Compound & Space group & Method & Size of the spin polarisation at Fermi level [%] \\
\hline
orthorhombic TiCoGe$_{2}$ & Pbam, #55 & ML-r2SCAN & 0.1 \\
Co47Ge23BH & Pm & ML-r2SCAN & 25.2 \\